All values below are estimates from a machine-learned model of what the named method would give, not calculations or measurements. Some random noise has been added.

If you need the E_bind (neutral pair from neutral constituents, > 0 is attractive) for the Cᵢ–C(Sb) complex in GaSb, ML-HSE gives 2.8 eV.
Property: binding energy of the complex (neutral pair from neutral constituents, energy cost of separating the pair); system: Si at the O position next to a Fe interstitial (Si_O–Feᵢ) in rutile titania; ML-HSE value: 0.4 eV.
Result for a chromium interstitial next to a substitutional chlorine dopant in cubic diamond (C), ML-HSE level, binding energy (positive if they attract) (between neutral defects): 3.8 eV.
The binding energy of the complex for neutral defects (positive if bound) for P on N's site next to Ta on B's site in BN (F-43m), according to ML-HSE, is -0.1 eV.
Here the binding energy (positive if they attract) (between neutral defects) for a gallium-for-silicon substitution neighboring a copper-for-silicon substitution (GaSi–CuSi) in hafnon (HfSiO₄) is given by ML-HSE as 0.1 eV.
We consider Ru_i–Mn_i in rutile SnO2, for which the ML-HSE pairing energy (neutral pair from neutral constituents, energy released on pairing) is about -0.1 eV.
When a pair of adjacent defects in ML MoTe2 comprising Be substituting for Te and the Mo monovacancy is treated with ML-HSE, the binding energy (energy released when two neutral defects form a neutral pair) is about 2.0 eV.
When the Mo$_{i}$–Mn$_{i}$ complex in anatase (TiO$_{2}$) is treated with ML-HSE, the binding energy (positive if they attract) (between neutral defects) is 1.02 eV.
